AuKO₂(1 0 0) slab (Pmmm, No. 47) by ML-r2SCAN => surface energy 0.4 J/m^2
NiRb₂Se₃ (Pnma, No. 62) by ML-HSE06+D3 => estimated energy gap 1.5 eV